ML estimates for materials that may not exist (not first-principles results)

Task: estimate the ML-r2SCAN result for Zr6Fe6Ni8Bi3 (P-4).
Answer: rms electron group velocity at EF 1.89 ×10⁵ m/s

Q: What does ML-r2SCAN give for ordered Hf1.5Zr7.5Al3GaRe9W3 (Amm2)?
A: The rms electron group velocity at EF is 2.39 ×10⁵ m/s.

Task: estimate the ML-r2SCAN result for Mg3InAl8 (P3m1).
Answer: rms electron group velocity at EF 9.1 ×10⁵ m/s

Q: What does ML-r2SCAN give for LaNiCo (Amm2)?
A: The rms electron group velocity at EF is 2.23 ×10⁵ m/s.

Task: estimate the ML-r2SCAN result for PdGa2In (I-4m2).
Answer: rms electron group velocity at EF 10.5 ×10⁵ m/s

Task: estimate the ML-r2SCAN result for YMgPtAu (F-43m).
Answer: rms electron group velocity at EF 8.4 ×10⁵ m/s

Q: What does ML-r2SCAN give for Sr2Sc7Nb6In6Pt (P-4m2)?
A: The rms electron group velocity at EF is 2.24 ×10⁵ m/s.

Task: estimate the ML-r2SCAN result for ordered K0.5Na1.5NiAs4Pd3 (Pm).
Answer: rms electron group velocity at EF 4.39 ×10⁵ m/s

Task: estimate the ML-r2SCAN result for Lu5Al3N (P63/mcm).
Answer: rms electron group velocity at EF 2.74 ×10⁵ m/s

Task: estimate the ML-r2SCAN result for Gd4AlSiIr2 (I4mm).
Answer: rms electron group velocity at EF 3.22 ×10⁵ m/s

Task: estimate the ML-r2SCAN result for V6GaSn (Pm-3).
Answer: rms electron group velocity at EF 1.57 ×10⁵ m/s

Task: estimate the ML-r2SCAN result for V5Rh6Zn (Immm).
Answer: rms electron group velocity at EF 2.35 ×10⁵ m/s

Task: estimate the ML-r²SCAN+U result for In2Sc3O8 (C2/m).
Answer: rms electron group velocity at EF 1.27 ×10⁵ m/s

Task: estimate the ML-r2SCAN result for CaAg2MnS4 (I-42m).
Answer: rms electron group velocity at EF 2.43 ×10⁵ m/s

Q: What does ML-r2SCAN give for ReNb6 (Cmcm)?
A: The rms electron group velocity at EF is 5.49 ×10⁵ m/s.

Task: estimate the ML-r2SCAN result for VCoAu4 (F-43m).
Answer: rms electron group velocity at EF 3.19 ×10⁵ m/s

Task: estimate the ML-r2SCAN result for Ca4La2Se3S3 (Cmm2).
Answer: rms electron group velocity at EF 4.92 ×10⁵ m/s

Q: What does ML-r2SCAN give for Nb6As7 (P-6m2)?
A: The rms electron group velocity at EF is 2.70 ×10⁵ m/s.

Q: What does ML-r2SCAN give for Zn5Cr2Pd3Pt4 (Fmm2)?
A: The rms electron group velocity at EF is 3.79 ×10⁵ m/s.

Q: What does ML-r2SCAN give for Sr6Ca6HfSi9 (R-3m)?
A: The rms electron group velocity at EF is 2.45 ×10⁵ m/s.

Task: estimate the ML-r2SCAN result for Ge4CoPt5 (Pmmm).
Answer: rms electron group velocity at EF 5.45 ×10⁵ m/s

Q: What does ML-r2SCAN give for Np6As3TeSe2 (C2/m)?
A: The rms electron group velocity at EF is 3.48 ×10⁵ m/s.

Task: estimate the ML-r2SCAN result for VAlFeSi (F-43m).
Answer: rms electron group velocity at EF 2.60 ×10⁵ m/s

Task: estimate the ML-r2SCAN result for Ta4ZnC3 (P63/mmc).
Answer: rms electron group velocity at EF 3.87 ×10⁵ m/s

Q: What does ML-r2SCAN give for MgTi2Cu2 (P4/mbm)?
A: The rms electron group velocity at EF is 2.42 ×10⁵ m/s.

Q: What does ML-r2SCAN give for LaVRh (Imma)?
A: The rms electron group velocity at EF is 3.25 ×10⁵ m/s.

Task: estimate the ML-r2SCAN result for Si6Pb2Sn (C2/m).
Answer: rms electron group velocity at EF 5.76 ×10⁵ m/s

Task: estimate the ML-r2SCAN result for YSc2Cu3 (P4/mmm).
Answer: rms electron group velocity at EF 5.24 ×10⁵ m/s

Q: What does ML-r2SCAN give for Cr3Ir (P2/m)?
A: The rms electron group velocity at EF is 2.28 ×10⁵ m/s.

Q: What does ML-r2SCAN give for CaScAg4 (F-43m)?
A: The rms electron group velocity at EF is 4.91 ×10⁵ m/s.

Q: What does ML-r2SCAN give for MnRh7 (I4/mmm)?
A: The rms electron group velocity at EF is 3.52 ×10⁵ m/s.

Q: What does ML-r2SCAN give for Y3Au2In (P4/mmm)?
A: The rms electron group velocity at EF is 5.45 ×10⁵ m/s.